Output of a DFT surrogate for materials that may not exist (not first-principles results):

When a (100)-oriented surface of Mg3Ir intermetallic [P4/mmm, No. 123] is calculated with ML-RPBE, the RPBE E_ad(COOH) is -1.45 eV.
When a (0001)-oriented surface of SmMgGe (samarium magnesium germanide) [P-3, No. 147] is calculated with ML-RPBE, the RPBE-calculated hydrogen adsorption energy ΔE_H* is -0.66 eV.
We ran ML-r2SCAN on an Ag2Ga8As7Te3(10-1) slab [Pc, No. 7] and found that its E_ads(O) from r2SCAN is 0.51 eV.
When a (100)-oriented surface of Co2GaN3 (cobalt gallium nitride) [Imm2, No. 44] is calculated with ML-RPBE, the RPBE-calculated carbon adsorption energy ΔE_C* is 3.05 eV.
We ran ML-RPBE on a Ni2TeAu2O3(10-14) slab [R-3m, No. 166] and found that its RPBE E_ad(CO) is -0.61 eV.
We ran ML-RPBE on a (0001)-oriented surface of SrBi2Se4 (strontium bismuth selenide) [R-3m, No. 166] and found that its RPBE-calculated carbon adsorption energy ΔE_C* is 4.80 eV.
When the (0001) surface of HfTeS [P3m1] is calculated with ML-r2SCAN, the E_ads(S) from r2SCAN is 0.83 eV.
When a (001)-oriented surface of Sr4Co2Ga5 intermetallic [Amm2, No. 38] is calculated with ML-RPBE, the RPBE E_ad(OH) is -1.60 eV.
When the (010) surface of LaAu2Zn4 [Cmmm] is calculated with ML-r2SCAN, the E_ads(F) from r2SCAN is -1.69 eV.
We ran ML-RPBE on the (301) surface of Ca5Ag7 [C2/m] and found that its RPBE-calculated oxygen adsorption energy ΔE_O* is -1.56 eV.
When a (100)-oriented surface of CuV4Bi8 intermetallic [F-43m, No. 216] is calculated with ML-RPBE, the RPBE E_ad(CO) is -0.81 eV.
When a (001)-oriented surface of BaPb2Bi2 intermetallic [I4/mmm, No. 139] is calculated with ML-RPBE, the RPBE-calculated nitrogen adsorption energy ΔE_N* is 1.43 eV.
When an IrSb2O5(010) slab [Cc, No. 9] is calculated with ML-RPBE, the RPBE-calculated hydrogen adsorption energy ΔE_H* is -0.76 eV.
When the (221) surface of PtIr3 [Pm-3m] is calculated with ML-BEEF-vdW, on RPBE's structures, the O adsorption energy (BEEF-vdW) is 0.62 eV.
We ran ML-RPBE on a (101)-oriented surface of AlTi2Ga4 intermetallic [I4/mmm, No. 139] and found that its RPBE E_ad(CO) is -1.14 eV.
We ran ML-RPBE on a (110)-oriented surface of LaAl2CuSn4 intermetallic [Im-3m, No. 229] and found that its RPBE E_ad(CO) is -0.54 eV.
When a (001)-oriented surface of SrLaO (strontium lanthanum oxide) [C2/m, No. 12] is calculated with an ML model of the study of adsorption in HSE06 (starting from r2SCAN's structures), the HSE06 adsorption energy of S is -2.74 eV.
We ran ML-BEEF-vdW, on RPBE's structures on the (11-20) surface of Li8TeAs6Rh2S [P3m1] and found that its CO adsorption energy (BEEF-vdW) is -1.05 eV.
When a (110)-oriented surface of Pd5CuHg3 intermetallic [C2/m, No. 12] is calculated with ML-RPBE, the RPBE-calculated oxygen adsorption energy ΔE_O* is 1.98 eV.
We ran ML-r2SCAN on a (211)-oriented surface of Hf3TaO (hafnium tantalum oxide) [Pm-3m, No. 221] and found that its E_ads(H) from r2SCAN is -1.19 eV.
We ran ML-RPBE on a (101)-oriented surface of Sc4Y intermetallic [P4/mmm, No. 123] and found that its RPBE-calculated oxygen adsorption energy ΔE_O* is -3.63 eV.
When a (210)-oriented surface of CeSn3 intermetallic [Pm-3m, No. 221] is calculated with ML-r2SCAN, the E_ads(H) from r2SCAN is 0.27 eV.
When a Ti2O(PO4)2(31-1) slab [C2/m, No. 12] is calculated with ML-RPBE, the RPBE-calculated chlorine adsorption energy ΔE_Cl* is 0.99 eV.
When a (102)-oriented surface of Co6Pd2B (cobalt palladium boride) [P4/mmm, No. 123] is calculated with ML-RPBE, the RPBE E_ad(CO) is -1.40 eV.